Every entry in this file is a machine-learned estimate of what the listed functional would return, not a calculated or measured result. Some random noise has been added.

For reference, the ML-r2SCAN interfacial dopant segregation energy for an interstitial Na atom placed at the Ir (fcc)-on-SiGe(110) interface (remark: an idealized interface) is -1.4 eV.
With ML-HSE06, the sequential binding energy (energy with which the preformed neutral cluster holds one further neutral interstitial) for one F atom in an interstitial position added to the Mg4V complex in Si is 4.7 eV.
Here the sequential binding energy (energy with which the preformed neutral cluster holds one further neutral interstitial) for the Fe interstitial attached to a cluster of four In substituted next to a vacancy in Si (Fd-3m) is given by ML-HSE06 as 2.0 eV.
Our ML-HSE06 estimate of the complex binding energy (sum of the two neutral formation energies minus that of the neutral pair) for an extra F atom on the monolayer in the first coordination shell of an adsorbed N atom in monolayer MoS2 is about 0.9 eV.
Evaluating the work of separation (relaxed separated slabs minus the joined interface, per unit area, with the impurity on its preferred side) for Ta(110)/Nb2O5(111) (B-type pentoxide structure) with N at 6.9 atoms per nm² between film and substrate (remark: not checked against measurements) with ML-r2SCAN gives 1.4 J/m².
Entry for the 1NN complex of Ti on the Y sublattice with Ni at a site normally held by Y in Y2O3: ML-HSE06 neutral-state binding energy = about 1.2 eV.
The table lists the ML-HSE06 total binding energy (energy released on assembling the neutral cluster from isolated neutral defects) for the In2BV cluster in Si as 4.18 eV.
Entry for the Nb_i defect and the Sb-on-Si substitution side by side in 3C-SiC (remark: all defects neutral): ML-HSE06 pairwise binding energy = about 0.3 eV.
